Approximate values from a learned model (not first-principles results):

crystal; space group; system; functional; result
Ba2CuAmO6; I4/mmm, No. 139; -; ML-DFT-r2SCAN; m_h 3.21 m_0
LaPuO2Br2; P4mm, No. 99; -; ML-r2SCAN+rVV10; m_h 27.1 m_0
Rb7PrV8O32; P1; -; ML-DFT-r2SCAN; m_h 26.8 m_0
Cs2RbBr3; C2/m, No. 12; -; ML-r2SCAN+rVV10; m_h 4.9 m_0
SeOClF; Pca2_1, No. 29; -; ML-DFT-r2SCAN; m_h 4.0 m_0
GaHfMo3O8; P6_3mc, No. 186; -; ML-r2SCAN+U; m_h 9.9 m_0
CaDy2ZnIn2S8; P4nc, No. 104; -; ML-DFT-r2SCAN; m_h 1.28 m_0
Al2O2BrI; Pmm2, No. 25; -; ML-r2SCAN+rVV10; m_h 0.76 m_0
Sr2Ge2As3P; P3, No. 143; -; ML-r2SCAN, averaged at 300 K, over all directions; avg. m_h* 0.44 m_0
Ba3AsO2N2H; C2/c, No. 15; carriers: holes; ML-HSE06 with spin-orbit coupling where it matters, averaged at 300 K, over all directions; average hole effective mass (HSE06) 3.00 m_0
C10H18Cl2MnN6; P2_12_12_1, No. 19; -; ML-r2SCAN+rVV10; m_h 26.8 m_0
Si2GeH6S3; P-4; -; ML-r2SCAN+rVV10; m_h 2.02 m_0
Sr2CaB2N4; R-3m; -; ML-DFT-r2SCAN; m_h 1.16 m_0
MoCrTaO6; P3m1, No. 156; -; ML-r2SCAN+U; m_h 3.22 m_0
CsIrO4; I4_1/a, No. 88; -; ML-DFT-r2SCAN; m_h 28.7 m_0
K2TeCl4; I4/mmm, No. 139; -; ML-r2SCAN+rVV10; m_h 7.7 m_0